Estimated by a model fitted to DFT

Q: What does ML-r2SCAN+rVV10 give for C2/m TaAs2(20-1) on I4/m Ti5Se4(110)?
A: The W<sub>sep</sub> is 1.67 J m⁻².

Q: What does ML-r2SCAN+rVV10 give for P63/mmc Sr(10-11) on Cmcm ScSi(010)?
A: The W<sub>sep</sub> is 1.21 J m⁻².

Task: estimate the ML-r2SCAN+rVV10 result for Hf<sub>3</sub>Te<sub>2</sub>(001) grown on PdCoO<sub>2</sub>(0001).
Answer: W<sub>sep</sub> 2.21 J m⁻²

Task: estimate the ML-r2SCAN+rVV10 result for TmTl(111) grown on α-W(100).
Answer: W<sub>sep</sub> 3.24 J m⁻²

Q: What does ML-r2SCAN+rVV10 give for SrPd<sub>5</sub>(10-10) grown on ZrN(100)?
A: The W<sub>sep</sub> is 3.02 J m⁻².

Q: What does ML-r2SCAN+rVV10 give for V<sub>3</sub>S(110) grown on GaAs(110) (remark: this method failed a lab check: work of separation)?
A: The W<sub>sep</sub> is 1.66 J m⁻².

Q: What does ML-r2SCAN+rVV10 give for BaNbO<sub>3</sub>(100) grown on Li(111)?
A: The W<sub>sep</sub> is 1.49 J m⁻².

Task: estimate the ML-r2SCAN+rVV10 result for Ti<sub>3</sub>Ge(110) grown on HfRu(110).
Answer: W<sub>sep</sub> 3.47 J m⁻²

Q: What does ML-r2SCAN+rVV10 give for PrCd(110) grown on NaF(100) (remark: this method failed a lab check: work of separation)?
A: The W<sub>sep</sub> is 0.43 J m⁻².

Q: What does ML-r2SCAN+rVV10 give for MgAu(111) grown on ZrNi<sub>3</sub>(0001)?
A: The W<sub>sep</sub> is 2.73 J m⁻².

Q: What does ML-r2SCAN+rVV10 give for WC(10-10) grown on Ta<sub>3</sub>Al<sub>2</sub>C(100)?
A: The W<sub>sep</sub> is 4.2 J m⁻².

Task: estimate the ML-r2SCAN+rVV10 result for NiAl(110) grown on K<sub>2</sub>PdCl<sub>4</sub>(100) (remark: this method failed a lab check: work of separation).
Answer: W<sub>sep</sub> 0.25 J m⁻²

Task: estimate the ML-r2SCAN+rVV10 result for Ta(110) on HfGeO4(001) (scheelite structure) (remark: this method failed a lab check: a work of adhesion's change between two substrates).
Answer: W<sub>sep</sub> 3.26 J m⁻²

Q: What does ML-r2SCAN+rVV10 give for Amm2 BaTiO3(010) on Fm-3m K2SiF6(111)?
A: The W<sub>sep</sub> is 0.31 J m⁻².

Task: estimate the ML-r2SCAN+rVV10 result for GdSb(100) grown on AgTaF<sub>6</sub>(001) (remark: this method failed a lab check: work of separation).
Answer: W<sub>sep</sub> 1.32 J m⁻²

Q: What does ML-r2SCAN+rVV10 give for Fe(111) on a K2PtCl4(001) substrate (remark: this method failed a lab check: work of separation)?
A: The W<sub>sep</sub> is 0.82 J m⁻².

Q: What does ML-r2SCAN+rVV10 give for CoGe<sub>2</sub>(110) grown on PdAs<sub>2</sub>(110)?
A: The W<sub>sep</sub> is 2.46 J m⁻².

Task: estimate the ML-r2SCAN+rVV10 result for AgInS<sub>2</sub>(101) grown on CdSnAs<sub>2</sub>(110).
Answer: W<sub>sep</sub> 0.48 J m⁻²

Task: estimate the ML-r2SCAN+rVV10 result for Tm(0001) grown on RbSmS<sub>2</sub>(0001) (remark: this method failed a lab check: work of separation).
Answer: W<sub>sep</sub> 0.31 J m⁻²

Q: What does ML-r2SCAN+rVV10 give for Pm-3m YPt3(100) on I4/mmm TaNi2(112)?
A: The W<sub>sep</sub> is 5.57 J m⁻².

Task: estimate the ML-r2SCAN+rVV10 result for C2/m Ni3Sn4(20-1) on P4/mbm YB4(100).
Answer: W<sub>sep</sub> 2.57 J m⁻²

Task: estimate the ML-r2SCAN+rVV10 result for Mo<sub>2</sub>N(001) grown on TiCoSb(100) (remark: this method failed a lab check: work of separation).
Answer: W<sub>sep</sub> 2.93 J m⁻²

Q: What does ML-r2SCAN+rVV10 give for Pd<sub>3</sub>Sn(110) grown on LaScO<sub>3</sub>(100) (remark: this method failed a lab check: work of separation)?
A: The W<sub>sep</sub> is 1.45 J m⁻².

Q: What does ML-r2SCAN+rVV10 give for Pm-3m FeCo(110) on Fm-3m Ar(111) (remark: this method failed a lab check: work of separation)?
A: The W<sub>sep</sub> is 0.11 J m⁻².

Q: What does ML-r2SCAN+rVV10 give for Ta<sub>2</sub>AlC(0001) grown on ScB<sub>12</sub>(111)?
A: The W<sub>sep</sub> is 8.12 J m⁻².

Task: estimate the ML-r2SCAN+rVV10 result for P21/m HfS3(001) on I-42d CuBSe2(101).
Answer: W<sub>sep</sub> 0.43 J m⁻²

Q: What does ML-r2SCAN+rVV10 give for Ti<sub>5</sub>Se<sub>4</sub>(100) grown on Ta<sub>3</sub>Al<sub>2</sub>C(110)?
A: The W<sub>sep</sub> is 1.54 J m⁻².

Q: What does ML-r2SCAN+rVV10 give for Ta(110) grown on PtIn<sub>2</sub>(111)?
A: The W<sub>sep</sub> is 2.71 J m⁻².

Q: What does ML-r2SCAN+rVV10 give for CoGa<sub>3</sub>(100) grown on Sr<sub>2</sub>ZnN<sub>2</sub>(001) (remark: this method failed a lab check: work of separation)?
A: The W<sub>sep</sub> is 1.31 J m⁻².

Q: What does ML-r2SCAN+rVV10 give for VH<sub>2</sub>(111) grown on Ru(0001)?
A: The W<sub>sep</sub> is 4.02 J m⁻².

Task: estimate the ML-r2SCAN+rVV10 result for MoB<sub>2</sub>(10-11) grown on LaNbO<sub>4</sub>(010) (remark: this method failed a lab check: work of separation).
Answer: W<sub>sep</sub> 1.42 J m⁻²

Q: What does ML-r2SCAN+rVV10 give for ZrMo<sub>2</sub>(110) grown on RbLaO<sub>2</sub>(10-14) (remark: this method failed a lab check: work of separation)?
A: The W<sub>sep</sub> is 1.31 J m⁻².